Estimates for ideal, clean interfaces

crystal, functional, remark, result
P-3c1 Mg4Ta2O9(0001) on C2/m Ga4GeO8(20-1), ML-r²SCAN+rVV10, -, ideal work of separation (W_sep) 0.81 J m-2
rock-salt HoS(100) on a hexagonal AlN(101̄0) substrate, ML-r²SCAN+rVV10, this method failed a lab check: work of separation, ideal work of separation (W_sep) 1.41 J m-2
trigonal Co₂AlSi₂(112̄0) on a hexagonal VP(101̄0) substrate, ML-r²SCAN+rVV10, -, ideal work of separation (W_sep) 2.63 J m-2
cubic KZnF₃(100) on a cubic GaAs(100) substrate, ML-r²SCAN+rVV10, -, ideal work of separation (W_sep) 0.86 J m-2
hexagonal VP(101̄0) on an α-Ti₃SiC₂(101̄2) substrate, ML-r²SCAN+rVV10, -, ideal work of separation (W_sep) 2.97 J m-2
P42/mnm MoO2(001) on Pm-3m LaPb3(111), ML-r²SCAN+rVV10, -, ideal work of separation (W_sep) 1.4 J m-2
cubic VN(100) on a monoclinic ZrO₂(110) substrate, ML-r²SCAN+rVV10, this method failed a lab check: work of separation, ideal work of separation (W_sep) 1.43 J m-2
rhombohedral PdCoO₂(0001) on a tetragonal AgGaS₂(101) substrate, ML-r²SCAN+rVV10, this method failed a lab check: work of separation, ideal work of separation (W_sep) 2.54 J m-2
Pt(111) on Mo2B(101) (CuAl2 structure), ML-r²SCAN+rVV10, "this method has passed no lab check, and failed one on pairs that react", separation work 4.94 J m-2
rhombohedral CuAlO₂(011̄2) on a cubic LaN(100) substrate, ML-r²SCAN+rVV10, -, ideal work of separation (W_sep) 0.97 J m-2
cubic antiperovskite Ca₃PN(110) on a tetragonal MnF₂(100) substrate, ML-r²SCAN+rVV10, -, ideal work of separation (W_sep) 1.34 J m-2
Pm-3m FeRh(100) on I4/m Hf5Te4(110), ML-r²SCAN+rVV10, -, ideal work of separation (W_sep) 2.07 J m-2
tetragonal NbTe₄(110) on a cubic antiperovskite Ca₃PN(110) substrate, ML-r²SCAN+rVV10, this method failed a lab check: work of separation, ideal work of separation (W_sep) 0.79 J m-2
tetragonal W₅Si₃(110) on a tetragonal LaOF(100) substrate, ML-r²SCAN+rVV10, this method failed a lab check: work of separation, ideal work of separation (W_sep) 1.57 J m-2
Pm-3m YAg(110) on I4/mcm Ta5Si3(110), ML-r²SCAN+rVV10, -, ideal work of separation (W_sep) 3.06 J m-2
Co(0001) on a HfSi(111) (FeB structure) substrate, ML-r²SCAN+rVV10, "this method has passed no lab check, and failed one on pairs that react", separation work 3.64 J m-2